These calculated values have been blurred a little, so none is exact

* HfO4Zr in Pc, hydrogen interstitial paired with a tantalum-on-hafnium substitution, ordered alloy structure: approximate HSE06 hybrid DFT (remark: some electrons of Ta_Hf–H_i(-5) may be the host's own; Ta_Hf–H_i(-5) may not be converged; some electrons of Ta_Hf–H_i(-6) may be the host's own; Ta_Hf–H_i(-6) may not be converged; the host may rearrange around Ta_Hf–H_i(-6)) transition level above valence band (-5/-6) 5.84 eV
* N2OSi2 in Cmc2_1, Ag(i) migration, orthorhombic, q=0, unpaired electrons: 1: approximate HSE06 hybrid DFT migration barrier (along [0 0 1]) 0.56 eV
* c-BN, hydrogen interstitial paired with a silicon-on-boron substitution: approximate HSE06 hybrid DFT transition level above valence band (+2/0) 2.38 eV
* wurtzite AlN in P63mc, Hf on Al's site next to Zn on Al's site: approximate HSE06 hybrid DFT transition level above valence band (0/-1) 5.62 eV
* monoclinic HfO2 in P2_1/c, scandium-on-hafnium substitution paired with an indium-on-hafnium substitution: approximate HSE06 hybrid DFT transition level above valence band (0/-1) 0.74 eV
* alpha-quartz SiO2 in P3221, Ga on Si's site next to Mg on Si's site: approximate HSE06 hybrid DFT (remark: Ga_Si–Mg_Si(-3) may not be converged) transition level below conduction band (-2/-3) 2.78 eV
* La2O3 in P-3m1, Sn(i) migration, hexagonal, q=+4: approximate HSE06 hybrid DFT migration barrier (within the (0 0 1) plane) 1.02 eV
* cubic AsB, hydrogen interstitial paired with a carbon-on-arsenic substitution: approximate HSE06 hybrid DFT transition level below conduction band (0/-1) 0.73 eV
* alpha-Al2O3 in R-3c, copper interstitial paired with a carbon-on-oxygen substitution: approximate HSE06 hybrid DFT (remark: a level of C_O–Cu_i may be missing) transition level above valence band (0/-1) 5 eV
* wurtzite GaN, gallium vacancy paired with an aluminum-on-gallium substitution: approximate HSE06 hybrid DFT transition level above valence band (-2/-3) 2.25 eV
* CdTe in F-43m, O(i) migration, zinc-blende, q=-2: approximate r2SCAN meta-GGA (remark: The lowest form's or the saddle's largest moves, in the smaller cell and then in HSE06, add up to over 0.8 Å, so HSE06's value is less sure) migration barrier (in all three dimensions) 1.68 eV
* monoclinic O2Zr in P2_1/c, titanium-on-zirconium substitution paired with a calcium-on-zirconium substitution: approximate HSE06 hybrid DFT binding energy (positive if they attract) (Ca_Zr(-2) + Ti_Zr(-1) → Ca_Zr–Ti_Zr(-3)) -0.65 eV
* B1 MgO, titanium-on-magnesium substitution paired with a gallium-on-magnesium substitution: approximate HSE06 hybrid DFT binding energy (positive if they attract) (Ga_Mg(+1) + Ti_Mg(+2) → Ga_Mg–Ti_Mg(+3)) -0.66 eV
* diamond cubic Si in Fd-3m, carbon interstitial paired with a substitutional phosphorus impurity: approximate HSE06 hybrid DFT binding energy (positive if they attract) (P_Si(+1) + C_i(-1) + e⁻ → P_Si–C_i(-1)) 1.68 eV
* hexagonal GeO2, germanium vacancy paired with a fluorine-on-oxygen substitution: approximate HSE06 hybrid DFT (remark: F_O–v_Ge can rearrange into a lower defect; v_Ge can rearrange into a lower defect) binding energy (positive if they attract) (between neutral defects) 4.24 eV
* C-type O3Y2, aluminum-on-yttrium substitution paired with an aluminum-on-yttrium substitution: approximate HSE06 hybrid DFT (remark: the host may rearrange around Al_Y–Al_Y(+2)) transition level below conduction band (+2/+1) 4.58 eV